Estimates for ideal, clean interfaces

{"compound": "Fm3̄m Th (100)/R3̄m Y₂C (0001) interface", "method": "surrogate r2SCAN+rVV10", "work of separation [J/m²]": 1.8}
{"compound": "P6₃/mmc Hf (101̄1)/Ima2 Ba₂In₂O₅ (100) interface", "method": "surrogate r2SCAN+rVV10", "remark": "this method failed a lab check: work of separation", "work of separation [J/m²]": 4.4}
{"compound": "Fm-3m Pb(111) on Pm-3m YPt3(100)", "method": "surrogate r2SCAN+rVV10", "work of separation [J/m²]": 2.9}
{"compound": "Fm3̄m Al (110)/Pm3̄m PrCd (111) interface", "method": "surrogate r2SCAN+rVV10", "work of separation [J/m²]": 2.1}